formula & space group & system & method & remark & formation energy with Fermi level in mid gap [eV] \\
\hline
AgInGeTe4 & I-4, #82 & Sn substitutional on In (SnIn), in the growth that favours it most & ML-r2SCAN+rVV10 with HSE06 band edges & further charges may be stable & 0.53 \\